Note: every value here is a machine-learned estimate of the named method's result; none was calculated or measured. Some random noise has been added.

The value we adopt for the ML-HSE06 pair dissociation energy (energy needed to split the neutral pair into isolated neutral defects) of the C_i defect next to the Na-on-Ti substitution in TiO2 (I41/amd) is about 4.17 eV.
Question: For the Au(001)/ReB2(10-10) (rhenium diboride structure) stack with Cl impurities at 4.6e14 cm⁻² between the layers (remark: not checked against measurements), what is the impurity-modified work of separation in ML-r2SCAN? Answer: about 1.1 J/m2.
When Cr(110) bonded to A-type sesquioxide-type La2O3(0001) with a sheet density of 4.7e14 O atoms per cm² in between (remark: not checked against measurements) is treated with ML-r2SCAN, the relaxed separation work (lower of the values for leaving the impurity on the film or on the substrate) is 1.4 J/m2.
In this work, the work of separation after relaxation for TiO2(110) (rutile structure) covered first with Al at 9.4 atoms per nm² and then with Sb(0001) (remark: not checked against measurements) at the ML-r2SCAN level is about 0.9 J/m2.
The ML-HSE06 functional places the defect-pair binding energy for the F-on-As substitution and Ru on the B sublattice on neighbouring sites in zinc-blende BAs (remark: all defects neutral) at 2.12 eV.
The ML-HSE06 data give the pairwise binding energy for SiGe, ordered as zinc blende (the real alloy is random) with Ag substituting for Ge sitting right next to Cr at a site normally held by Si (remark: all defects neutral) as 0.3 eV.
For an extra Pd atom between lattice sites with a single Ru atom replacing Si as its nearest neighbour in hafnon, HfSiO4, ML-HSE06 gives the binding energy (drop in energy from two distant neutral defects to one neutral pair) as 5.39 eV.
When Ru(0001)/YVO4(100) (zircon structure) with an amount of C equivalent to 1/2 ML between film and substrate (remark: not checked against measurements) is treated with ML-r2SCAN, the relaxed work of adhesion is 0.5 J/m².
If ML-r2SCAN+rVV10 is used for the Cu(111)/Zr-ended aluminium diboride-type ZrB2(0001) interface with 3.3 atoms of N per square nanometre (remark: this method has passed no lab check, and failed one on pairs that react), the resulting relaxed separation work is 3.5 J/m2.
For V3Ge on SiGe(001) with a single Te atom replacing Si at the interface (remark: an idealized interface), we find the ML-r2SCAN interfacial dopant segregation energy to be -2.5 eV.
